At the ML-r2SCAN with hybrid band edges level, amorphous Nb₀.₈Sc₀.₂O₂.₃ on a monolayer molybdenum disulfide substrate (remark: a learned potential made the glass; this method failed a lab check) shows a conduction band offset of Nb₀.₈Sc₀.₂O₂.₃ with respect to MoS₂ of 0.69 eV. At the ML-r2SCAN+rVV10 with HSE06 band edges level, the osmium(101̄0) (P6₃/mmc)/zinc indium selenide (100) (I4̄) contact (remark: this method failed a lab check) shows an n-type Schottky barrier height of 0.79 eV.